Formula; Theory; Remark; ΔE_form [eV per atom]
glassy Si33.5Ti2.1O50.2N14.1; ML-r2SCAN meta-GGA; a learned potential made the glass; -2.43
glassy Ge15.8Mg15.4Al5.9Ti2.4O60.6; ML-r2SCAN meta-GGA; a learned potential made the glass; -2.60